| Formula | Theory | Specific mass [g/cm^3] |
|---|---|---|
| amorphous Si50Ge14Se25Te11 | an ML model of a learned potential | 3.82 |
| melt-quenched amorphous S0.43As0.31Sb0.26 | an ML model of a learned potential | 4.05 |
| melt-quenched amorphous Ta0.4Si0.34Mg0.26O1.94 | an ML model of a learned potential | 4.82 |
| melt-quenched amorphous Te0.54Ge0.46 | an ML model of a learned potential | 5.47 |
| melt-quenched amorphous Si0.48Mg0.23Y0.18Ti0.11O1.68 | an ML model of a learned potential | 3.17 |
| melt-quenched amorphous Si0.59Sr0.21Ta0.13Ti0.07O1.86 | an ML model of a learned potential | 3.54 |
| melt-quenched amorphous silicon strontium lanthanum oxynitride (Si0.68Sr0.21La0.11O1.198N0.358) | an ML model of a learned potential | 3.49 |
| melt-quenched amorphous Si0.55La0.25Sc0.2O1.78 | an ML model of a learned potential | 3.70 |
| melt-quenched amorphous Te0.72Sb0.23As0.05 | an ML model of a learned potential | 6.02 |
| melt-quenched amorphous Si0.57Ta0.31Sc0.12O2.1 | an ML model of a learned potential | 3.90 |
| melt-quenched amorphous Te0.48Se0.32Si0.2 | an ML model of a learned potential | 4.31 |
| melt-quenched amorphous lanthanum silicon yttrium oxynitride (La0.52Si0.41Y0.07O1.24N0.31) | an ML model of a learned potential | 5.02 |
| melt-quenched amorphous S0.3Se0.26As0.23Sb0.12Si0.09 | an ML model of a learned potential | 3.60 |
| melt-quenched amorphous Te0.56Se0.17As0.16Sb0.11 | an ML model of a learned potential | 5.49 |
| melt-quenched amorphous silicon strontium lanthanum oxynitride (Si0.57Sr0.26La0.17O0.88N0.517) | an ML model of a learned potential | 3.98 |
| melt-quenched amorphous Te0.46Se0.28Sb0.26 | an ML model of a learned potential | 5.66 |